A fitted model's guesses (not simulated directly):

We ran ML-r2SCAN with HSE06 band edges on a ScNiSi contact to N-terminated diamond(001) (remark: this method failed a lab check) and found that its n-SBH is 3.49 eV.
When an Y2C contact to diamond(001) is calculated with ML-r2SCAN with HSE06 band edges (remark: this method failed a lab check), the n-SBH is 4.22 eV.
We ran ML-r2SCAN with HSE06 band edges on Be on ZnSe(110) (remark: this method failed a lab check) and found that its n-SBH is 0.52 eV.
When a Ni4B3 contact to c-BN(110) is calculated with ML-r2SCAN with HSE06 band edges (remark: this method failed a lab check), the n-SBH is 2.80 eV.
When a V2AlC contact to InAlP2(001) is calculated with ML-r2SCAN with HSE06 band edges (remark: this method failed a lab check), the n-SBH is 0.96 eV.
We ran ML-r2SCAN with HSE06 band edges on a ScPd2Ga contact to GaSb(001) (remark: this method failed a lab check) and found that its n-SBH is 0.22 eV.
When YPb3 on Ge(111) is calculated with ML-r2SCAN with HSE06 band edges (remark: this method failed a lab check), the n-SBH is 0.37 eV.
We ran ML-r2SCAN with HSE06 band edges on a Ta2AlC contact to SiGe(110) (remark: this method failed a lab check) and found that its n-SBH is 0.46 eV.
We ran ML-r2SCAN with HSE06 band edges on HfC on AlN(0001) (remark: this method failed a lab check) and found that its n-SBH is 3.22 eV.
When Rh2P on Si(111) is calculated with ML-r2SCAN with HSE06 band edges (remark: this method failed a lab check), the n-SBH is 0.51 eV.
When a ZrAl3 contact to AlN(10-10) is calculated with ML-r2SCAN with HSE06 band edges (remark: this method failed a lab check), the n-SBH is 2.43 eV.
When a LaH2 contact to O-terminated diamond(001) is calculated with ML-r2SCAN with HSE06 band edges (remark: this method failed a lab check), the n-SBH is 3.90 eV.